README: all listed values are machine-learned estimates of what the stated method would give and should not be cited as calculations or measurements. Some random noise has been added.

In the ML-estimated DFT (r2SCAN) description of the interface between Ni(001) and LiF(110) containing nitrogen at a coverage of 0.82 ML (remark: not checked against measurements), the interfacial work of separation is 0.07 J/m^2.
In the case of the defect in diamond-cubic Ge made by adding an extra nickel atom between lattice sites to a dopant-vacancy complex of composition Te4V, the capture energy (drop in energy on adding one neutral interstitial to the neutral cluster) from ML-estimated hybrid DFT (HSE06) is 1.2 eV.
For ScN(001) coated with Ti(0001), with chlorine at 9.9 atoms per nm² at the boundary (remark: not checked against measurements), the film-substrate work of separation (including relaxation, with the impurity remaining on the surface where it is more stable) expected from ML-estimated DFT (r2SCAN) is 0.4 J/m^2.
The binding energy (positive if they attract) (between neutral defects) obtained with ML-estimated hybrid DFT (HSE06) for Cu on Al's site next to Ti on Al's site in rhombohedral LaAlO3 (R-3c) is 3.8 eV.
The interface segregation energy for an interstitial boron atom at the interface between ZrPt3 and SiGe(001) (remark: an idealized interface), according to ML-estimated DFT (r2SCAN), is about -2.7 eV.
With ML-estimated hybrid DFT (HSE06), the binding energy Eb (neutral pair from neutral constituents, positive if bound) for Mg on Ge's site next to interstitial Mn in zinc-blende SiGe (F-43m, an ordered alloy) is 2.3 eV.
In the ML-estimated hybrid DFT (HSE06) description of a complex of Se incorporated on the O sublattice and F in an interstitial position in ZnO, the E_b for neutral pair from neutral constituents (positive means attraction) is about 0.0 eV.
ML-estimated DFT (r2SCAN) puts the interface segregation energy (referenced to the dopant inside the semiconductor, negative if the best interface site attracts it) for the Mo_i defect at the a-HfSiO4/Si(001) interface (remark: an idealized interface; a learned potential made the glass) at 0.4 eV.
Evaluating the dopant segregation energy (positive if the dopant prefers the semiconductor interior to every interface site) for scandium at an interstitial site at an interface site in the Sn (white tin)/SiGe(110) stack (remark: an idealized interface) with ML-estimated DFT (r2SCAN) gives about -1.6 eV.
ML-estimated hybrid DFT (HSE06) | the complex formed by a Ba substitutional and a F interstitial in diamond-cubic Ge | binding energy (positive if they attract) (between neutral defects) | 1.7 eV
We consider the W_i defect at the junction of Sb and Si(111) (remark: an idealized interface), for which the ML-estimated DFT (r2SCAN) interfacial segregation energy is -0.82 eV.
For the E<sub>b</sub> for neutral defects (positive = bound) for an Al interstitial adjacent to a Ru interstitial (Al<sub>i</sub>–Ru<sub>i</sub>) in wurtzite gallium nitride, the ML-estimated hybrid DFT (HSE06) value is 0.3 eV.
The short answer is that the ML-estimated hybrid DFT (HSE06) association energy (positive means attraction) for neutral defects for Y on B's site next to interstitial Cr in BN (F-43m) is about 1.0 eV.
For Cu(001) deposited over fluorine at 9.1 atoms per nm² on Ta-terminated TaB2(0001) (remark: not checked against measurements), the film-substrate work of separation (including relaxation, with the impurity remaining on the surface where it is more stable) expected from ML-estimated DFT (r2SCAN) is 1.3 J/m^2.
For reference, the ML-estimated DFT (r2SCAN) relaxed work of separation for Ta(110) in contact with BaO(110) across an interface containing 2.9e14 chlorine atoms per square centimetre (remark: not checked against measurements) is 1.2 J/m^2.
The entry for a film of Cr(110) on N-terminated tungsten carbide-structured TaN(0001) with 4.0 atoms of nitrogen per square nanometre at the interface (remark: this method has passed no lab check, and failed one on pairs that react) records the ML-estimated r2SCAN+rVV10 relaxed work of separation as about 3.50 J/m^2.
